Estimates, from a fitted model

Columns: ML-estimated modulus of rigidity [GPa]; ML-estimated incompressibility [GPa]; ML-estimated volume per atom [Å³]; ML-estimated modulus of elasticity [GPa]
CoFeCaP2 | 60 72 14.79 147
Zr3Ge2 | 80 126 19.36 204